Learned estimates of DFT results for real and hypothetical materials.

Zn4W4Mo3N14 [P-6m2]
functional: ML-r2SCANh
energy of formation: -0.43 eV per atom

Fe5Ge3 [C2/c, #15]
functional: ML-GGA-PBEsol
resistivity at 300 K: 74 μΩ cm

amorphous Al0.6Ho0.4O1.5 on InP
functional: ML-r2SCAN with hybrid band edges
remark: a learned potential made the glass; this method failed a lab check; 4f levels left out
electron barrier: 2.73 eV

tetragonal Th2N2Te (101)/orthorhombic Ba5Sb4 (100) stack
functional: ML-r2SCAN+rVV10
remark: this method failed a lab check
work of separation: 0.71 J/m²

a-ZnO-Ta2O5 (molar ratio 73.4:26.6)
functional: ML-r2SCAN+rVV10
remark: a learned potential made the glass
Young's modulus: 92 GPa

cubic LuPd (110)/tetragonal MnIr (101) stack
functional: ML-r2SCAN+rVV10
remark: this method failed a lab check
work of separation: 3.45 J/m²

cubic LuPd (110)/hexagonal Zr (0001) stack
functional: ML-r2SCAN+rVV10
remark: this method failed a lab check
work of separation: 2.93 J/m²

Co4Bi3Sn [Pmmn, #59]
functional: ML-r²SCAN
bulk modulus: 74 GPa

NbS on a 6H-SiC (000-1) substrate
functional: ML-r2SCAN with HSE06 band edges
remark: this method failed a lab check
electron barrier: 1.22 eV

VSi2MnB4 [Pmm2], (001) surface
functional: ML-RPBE
adsorption energy of H by RPBE: -0.24 eV

WO3 (tungstia) [P2_1/c, #14], hydrogen at an interstitial site (H_i)
functional: ML-r2SCAN with HSE06 band edges
remark: further charges may be stable
transition level above valence band (+1/0): 3.00 eV

Ag6InF12 [R-3, #148]
functional: ML-r²SCAN
predicted band gap: 0.00 eV

Ba2Zn4AlGe3 [Pnma, #62]
functional: ML-r²SCAN
shear modulus: 37.0 GPa

(010) TlCoPt2 surface [Cm, #8]
functional: ML-r²SCAN
adsorption energy of O by r2SCAN: 1.22 eV

Ba2ZnAl2 [Immm, #71]
functional: ML-r²SCAN
bulk modulus: 29.1 GPa

AgGaGe2P4 [I-42m], (103) surface
functional: ML-r2SCAN+rVV10
surface energy: 0.89 J/m²

amorphous Ti58Bi26Ni16 oxide
functional: ML-r²SCAN
remark: a learned potential made the glass
static dielectric constant: 29.0

GaAs1−xSbx (x = 0.625)/InxAl1−xAs (x = 0.5) heterojunction grown on In0.25Al0.75As(001)
functional: ML-HSE06 + spin-orbit coupling
remark: this method failed a lab check
hole barrier from the first layer into the second: 0.88 eV

Sr(TeH)Br·2H2O [P4/nmm, #129]
functional: ML-r2SCAN and r2SCAN+rVV10
static permittivity: 8.2

ZrSe3 (zirconium triselenide) [P2_1/m, #11], fluorine at an interstitial site (F_i), in the growth environment that most promotes this defect
functional: ML-r2SCAN+rVV10 with HSE06 band edges
remark: further charges may be stable
formation energy with Fermi level in mid gap: 1.61 eV

Ra2UPuO6 [Fm-3m, #225]
functional: ML-r2SCAN+U
bulk modulus: 122 GPa

crystalline Zr3Ag on amorphous HfO2 with 2 O/nm² between them
functional: ML-r²SCAN
remark: a learned potential made the glass; this method failed a lab check
effective work function: 3.58 eV

HfZrSi [P-62m, #189], neutral silicon vacancy (V_Si), Si-rich regime
functional: ML-r²SCAN
defect formation energy: 3.92 eV

(001) La12Co2ReGe4C surface [Pmmn, #59]
functional: ML-r²SCAN
work function: 2.37 eV

Si2W2AuSe4 [P1, #1], neutral gold vacancy (V_Au), Au-rich regime
functional: ML-r²SCAN
defect formation energy: 0.90 eV

tetragonal CuAu (001)/fcc Pd (100) stack
functional: ML-r2SCAN+rVV10
remark: this method failed a lab check
work of separation: 4.17 J/m²

Fr4CaRuCO8 [P3m1, #156]
functional: ML-r²SCAN
remark: without LO-TO splitting
top optical phonon: 1262 cm⁻¹

CaNiN (calcium nickel nitride) [P4_2/mmc, #131]
functional: ML-r²SCAN
remark: without LO-TO splitting
top optical phonon: 813 cm⁻¹

C5H5BrClN [Pca21]
functional: ML-r2SCAN+rVV10
energy of formation: -0.15 eV per atom

chalcopyrite CaGeN2 (110) grown on cubic NaF (100)
functional: ML-r2SCAN+rVV10 with HSE06 band edges
valence offset (film less substrate): 4.46 eV

Np2Tc3Ge4 [P2_1/c, #14]
functional: ML-r²SCAN
bulk modulus: 139 GPa

(100) Hf4GeB surface [P4/mcc, #124]
functional: ML-r²SCAN
work function: 3.89 eV